Estimated by a model fitted to DFT

Cu(001) on CeO2(111) (fluorite structure) by ML-predicted r²SCAN+rVV10 (remark: this method failed a lab check: a work of adhesion's change between two substrates) → ideal work of separation 1.46 J m⁻²
scandium monogermanide (001) on lutetium(0001) by ML-predicted r²SCAN+rVV10 → ideal work of separation 2.45 J m⁻²
potassium(111) on cobalt disilicide (111) by ML-predicted r²SCAN+rVV10 → ideal work of separation 1.24 J m⁻²
copper diselenide (001) on bismuth(0001) by ML-predicted r²SCAN+rVV10 → ideal work of separation 0.48 J m⁻²
bismuth iridate (111) on cesium oxide (0001) by ML-predicted r²SCAN+rVV10 (remark: this method failed a lab check: work of separation) → ideal work of separation 0.81 J m⁻²
P21/m PbTi3O7(001) on P63mc ZnS(0001)A by ML-predicted r²SCAN+rVV10 → ideal work of separation 1.01 J m⁻²
barium iodide (100) on ferroelectric orthorhombic zirconia(110) by ML-predicted r²SCAN+rVV10 → ideal work of separation 0.48 J m⁻²
Zr5Si3(10-10) on calcium monophosphide (10-10) by ML-predicted r²SCAN+rVV10 (remark: this method failed a lab check: work of separation) → ideal work of separation 3.13 J m⁻²
boron subphosphide (10-11) on lanthanum phosphide (100) by ML-predicted r²SCAN+rVV10 → ideal work of separation 1.59 J m⁻²
MnPd(101) on SrPd2(111) by ML-predicted r²SCAN+rVV10 → ideal work of separation 2.26 J m⁻²
zirconium dihydride (112) on gold(100) by ML-predicted r²SCAN+rVV10 → ideal work of separation 2.46 J m⁻²
R-3 In6WO12(0001) on Fm-3m K2Se(111) by ML-predicted r²SCAN+rVV10 → ideal work of separation 0.49 J m⁻²
R-3m RbLaS2(10-14) on Fddd BaAu2P4(001) by ML-predicted r²SCAN+rVV10 → ideal work of separation 0.64 J m⁻²
thallium bismuth sulfide (0001) on AgYTe2(101) by ML-predicted r²SCAN+rVV10 → ideal work of separation 0.45 J m⁻²
indium monosulfide (101) on RbHoO2(0001) by ML-predicted r²SCAN+rVV10 → ideal work of separation 0.41 J m⁻²
vanadium aluminum carbide (0001) on Bi2Al4O9(010) by ML-predicted r²SCAN+rVV10 (remark: this method failed a lab check: work of separation) → ideal work of separation 2.68 J m⁻²
dimolybdenum nitride (101) on HfMo2(110) by ML-predicted r²SCAN+rVV10 → ideal work of separation 5.09 J m⁻²
P21/c MoO2(10-1) on R-3 CaMgC2O6(10-11) by ML-predicted r²SCAN+rVV10 (remark: this method failed a lab check: work of separation) → ideal work of separation 0.64 J m⁻²
Pm-3m LaSn3(100) on P63/m Nb3S4(11-20) by ML-predicted r²SCAN+rVV10 → ideal work of separation 1.24 J m⁻²
tungsten carbide (11-20) on Hf3Al3C5(0001) by ML-predicted r²SCAN+rVV10 → ideal work of separation 3.87 J m⁻²
indium(001) on PdCoO2(01-15) by ML-predicted r²SCAN+rVV10 → ideal work of separation 2.57 J m⁻²
Cmcm ZrSi2(021) on Fm-3m La(100) by ML-predicted r²SCAN+rVV10 → ideal work of separation 2.77 J m⁻²
P42/nmc HfO2(001) on Pmn21 Ag3PSe4(110) by ML-predicted r²SCAN+rVV10 → ideal work of separation 0.35 J m⁻²
lithium phosphide (0001) on beryllium selenide (100) by ML-predicted r²SCAN+rVV10 → ideal work of separation 1.13 J m⁻²
Fm-3m CaF2(111) on R-3 YI3(0001) by ML-predicted r²SCAN+rVV10 → ideal work of separation 0.21 J m⁻²
bcc tungsten(100) on praseodymium oxytelluride (101) by ML-predicted r²SCAN+rVV10 (remark: this method failed a lab check: work of separation) → ideal work of separation 1.78 J m⁻²
Pnnm PtGe2(010) on P63/mmc Hf2S(10-12) by ML-predicted r²SCAN+rVV10 → ideal work of separation 3.15 J m⁻²
Cr5B3(001) on TiTc(111) by ML-predicted r²SCAN+rVV10 → ideal work of separation 5.4 J m⁻²
gallium(111) on CoGa(110) by ML-predicted r²SCAN+rVV10 → ideal work of separation 2.26 J m⁻²
rhodium(111)/orthorhombic perovskite-type calcium titanate (001) interface by ML-predicted r²SCAN+rVV10 (remark: this method failed a lab check: a work of adhesion's change between two substrates) → ideal work of separation 1.29 J m⁻²
VTc(110) on indium monotelluride (100) by ML-predicted r²SCAN+rVV10 → ideal work of separation 2.31 J m⁻²
I4/mmm In(110) on Fm-3m ScAs(100) by ML-predicted r²SCAN+rVV10 → ideal work of separation 0.91 J m⁻²